Rough figures, taken from calculations and perturbed at random

We ran approximate DFT-HSE06 on Sn incorporated on the Si sublattice paired with an O interstitial in α-quartz SiO₂ (space group P3₂21) and found that its E_bind (Fermi energy at the conduction band edge, energy released on pairing) is -0.54 eV.